Crystal & Symmetry & Method & Result \\
\hline
Al4CaNi & #63 & ML-r2SCAN, from the Fermi surface & mean plasma frequency 5.12 eV \\
CIrLa2Ru & #123 & ML-r2SCAN & plasma frequency 4.82 eV \\
Mo3V5 & Cmmm & ML-r2SCAN & plasma frequency 6.49 eV \\
Ga4Yb & #139 & ML-r2SCAN & plasma frequency 4.34 eV \\
MnCu4Zn7 & P-1 & ML-r2SCAN & plasma frequency 4.51 eV \\
AgMg3Sn3 & #12 & ML-r2SCAN & plasma frequency 4.64 eV \\
Co3ScSi7 & #167 & ML-r2SCAN & plasma frequency 1.71 eV \\
CoMnPSr & #129 & ML-r2SCAN+rVV10 & plasma frequency 2.59 eV \\
BIrMoOs & #164 & ML-r2SCAN & plasma frequency 5.10 eV \\
Hf3LaNi4Os4 & #1 & ML-r2SCAN & plasma frequency 2.28 eV \\
BaCs2Zn2 & #65 & ML-r2SCAN & plasma frequency 2.58 eV \\
CuGaPtSn & #47 & ML-r2SCAN & plasma frequency 7.13 eV \\
Bi5Sb2Sr5 & #12 & ML-r2SCAN+rVV10 & plasma frequency 2.58 eV \\
Ag7In3 & #12 & ML-r2SCAN & plasma frequency 7.61 eV \\
GaNbOs2 & #225 & ML-r2SCAN & plasma frequency 1.50 eV \\
AlCHf2Sc & #123 & ML-r2SCAN & plasma frequency 3.98 eV \\